Estimates, from a fitted model

For each compound: ML-estimated band gap [eV]; ML-estimated melting temperature T_m [K]; ML-estimated thermal conductivity [W/(m K)]; ML-estimated formation enthalpy per atom [eV/atom]
KPSn 1.06 950 2.5 -0.46
Cu1.85Li0.2Mn0.98Sn0.99Se4 1.22 1000 2.1 -0.51
Ge0.17Pb0.83Se0.9S0.1 0.46 1100 0.55 -0.45
Cu2GePtS4 1.45 1100 3.3 -0.44
BaHf0.96Zr0.04N2 (space group P4/nmm, #129) 2.11 2100 3.8 -1.5
Cd2HgI4 2.74 620 0.36 -0.61
InSb0.1P0.9 1.12 1200 14 -0.32
LiBr0.05Cl0.95 (space group Fm-3m) 8.80 850 2.5 -2.1